Output of a DFT surrogate for known or invented materials

- Ag-La-Ir compound AgLa2Ir9 (space group #166): ML-DFT-r2SCAN bulk modulus K 221 GPa
- HfSn contact on GaN (10-10): ML-DFT-r2SCAN interfacial energy γ -0.18 J m⁻²
- VCuAs (vanadium copper arsenide) (space group #62), (210) slab: ML-DFT-r2SCAN electron work function 4.52 eV
- Rb3TeF8 (space group #121): ML-DFT-r2SCAN (remark: without LO-TO splitting) ω_max(Γ) 522 cm⁻¹
- HGa2AsTe2 (space group #36): ML-r²SCAN+rVV10 ΔH_f -0.26 eV atom⁻¹
- BiOCl monolayer/VN (100): ML-r²SCAN+rVV10 with HSE06 band edges (remark: this method failed a lab check) Schottky barrier to the conduction band -0.39 eV
- Cs2ScHfO3N (space group #11): ML-r²SCAN+rVV10 hole effective mass m_p* 2.32 m_e
- cubic KTaO3 (110) with a tetragonal NbPd3 (001) overlayer, lattice match 2: ML-r²SCAN+rVV10 with HSE06 band edges (remark: this method failed a lab check) Schottky barrier to the conduction band -0.26 eV
- Li3TaO4 (space group I-43m), interstitial Li: ML-DD-RSH-CAM (remark: further charges may be stable) (0/+1) CTL above the VBM 6.52 eV
- Ti3Ga contact on O-terminated diamond (100): ML-r²SCAN with HSE06 band edges (remark: this method failed a lab check) Schottky barrier to the conduction band 2.86 eV
- Pd-Zr-Ni compound PdZr3Ni8 (space group #160): ML-DFT-r2SCAN G-modulus 84 GPa
- PtGe2 contact on Si (110): ML-r²SCAN with HSE06 band edges (remark: this method failed a lab check) Schottky barrier to the conduction band 0.73 eV
- Ti3SiC2 contact on O-terminated diamond (111): ML-r²SCAN with HSE06 band edges (remark: this method failed a lab check) Schottky barrier to the conduction band 3.73 eV
- a-ZrO2 with an AlMg metal gate, with 4.5 O/nm² at the interface: ML-DFT-r2SCAN (remark: a learned potential made the glass; this method failed a lab check) effective work function 3.46 eV
- Cs4SrCdTe4 (space group I222): ML-r²SCAN and r²SCAN+rVV10 ε(0) 7.5
- rock salt-type BaO (001) covered by CuPd (110): ML-r²SCAN+rVV10 (remark: this method failed a lab check) W_sep 1.08 J m⁻²
- Ir2P contact on AlGaAs2 (001): ML-DFT-r2SCAN interfacial energy γ 0.80 J m⁻²
- spinel Sc2MnSe4(110) surface, from the bulk band edges: ML-r²SCAN+rVV10 valence band maximum below the vacuum level 6.09 eV
- a-Nb0.9Ge0.1O2.45/Ge7Sn insulator-semiconductor interface: ML-r²SCAN with hybrid band edges (remark: a learned potential made the glass; this method failed a lab check) conduction band discontinuity ΔE_c (positive if higher in the insulator) 1.40 eV
- CaCoRh2O5 (calcium cobalt rhodium oxide) (space group #63): ML-r²SCAN+U conduction-band effective mass 1.62 m_e
- CuZrO3 (space group P21/c), C on O's site: ML-DD-RSH-CAM (remark: further charges may be stable) (0/+1) CTL above the VBM 2.52 eV
- AgZn2GaSe4 (silver zinc gallium selenide) (space group #8), (100) slab: ML-DFT-r2SCAN surface energy γ 0.34 J m⁻²
- LaZn5 contact on SiGe (110): ML-r²SCAN with HSE06 band edges (remark: this method failed a lab check) Schottky barrier to the conduction band 0.64 eV
- BaMgO2 (space group P3121), interstitial Ru: an ML model of the study of a defect (r²SCAN, against HSE06's band edges) (remark: further charges may be stable) defect formation energy at mid-gap under the most favorable growth conditions 4.22 eV